Neural-network predictions for materials that may not exist (not first-principles results).

Compound; Method; ΔG_seg (bulk → GB) [eV]
aluminum containing dissolved nitrogen at 500 kelvin; ML-DFT (r2SCAN); -0.4
tungsten containing dissolved technetium at 800 kelvin; ML-DFT (r2SCAN); -0.6
titanium containing dissolved iridium at 750 kelvin; ML-DFT (r2SCAN); -0.5
iridium containing dissolved bromine at 500 kelvin; ML-DFT (r2SCAN); -1.8
ruthenium containing dissolved bromine at 750 kelvin; ML-DFT (r2SCAN); -1.6
In in Cu at 850 K; ML-DFT (r2SCAN); -0.5
F in Ag at 900 K; ML-DFT (r2SCAN); -0.6
copper containing dissolved germanium at 900 kelvin; ML-DFT (r2SCAN); -0.4
Rh in hcp Co at 900 K; ML-DFT (r2SCAN); -0.2
I in Al at 550 K; ML-DFT (r2SCAN); -1.8
ruthenium containing dissolved titanium at 400 kelvin; ML-DFT (r2SCAN); -0.3
tantalum containing dissolved bismuth at 600 kelvin; ML-DFT (r2SCAN); -0.7
tantalum containing dissolved calcium at 600 kelvin; ML-DFT (r2SCAN); -1.2
cobalt containing dissolved barium at 450 kelvin; ML-DFT (r2SCAN); -2.2
N-doped hcp-Co at 600 K; ML-DFT (r2SCAN); -0.5
platinum containing dissolved indium at 800 kelvin; ML-DFT (r2SCAN); -0.2
iridium containing dissolved titanium at 900 kelvin; ML-DFT (r2SCAN); -0.2
molybdenum containing dissolved manganese at 900 kelvin; ML-DFT (r2SCAN); -0.4
copper containing dissolved hydrogen at 500 kelvin; ML-DFT (r2SCAN); -0.2
Cr in Cu at 650 K; ML-DFT (r2SCAN); -0.3
In-doped hcp-Co at 800 K; ML-DFT (r2SCAN); -0.6
platinum containing dissolved aluminum at 450 kelvin; ML-DFT (r2SCAN); 0.0
Tc in Cu at 700 K; ML-DFT (r2SCAN); -0.3
palladium containing dissolved vanadium at 500 kelvin; ML-DFT (r2SCAN); -0.1